To the reader: each result here is what a machine-learned model estimates the named functional would give, not a calculation or measurement. Some random noise has been added.

[estimated HSE] The pairing energy (neutral pair from neutral constituents, positive if bound) for boron at an interstitial site complexed with substitutional copper (B_i–Cu_Ge) in germanium (Ge) is 3.0 eV.
Estimated HSE puts the cluster binding energy (isolated neutral vacancy and dopants minus the neutral cluster) for the As3NV cluster in Ge at about 6.23 eV.
If you need the binding energy of the complex (neutral pair from neutral constituents, > 0 is attractive) for Co on the Ge site paired with interstitial Co in zinc-blende SiGe (chemically ordered alloy), estimated HSE gives about 1.8 eV.
Within the estimated HSE approximation, the binding energy of the added interstitial for the complex formed when the Cr_i defect joins a vacancy decorated with two Bi on adjacent substitutional sites in diamond cubic Si (Fd-3m) (remark: all defects neutral) takes the value about 1.9 eV.
